{"formula": "ThV2Zn3Mo5", "sg": "Pnma", "xc": "ML-DFT-r2SCAN", "reflectance (550 nm) [%]": 60.2}
{"formula": "La2Mg3Nb2", "sg": "C2/m", "xc": "ML-DFT-r2SCAN", "reflectance (550 nm) [%]": 63.5}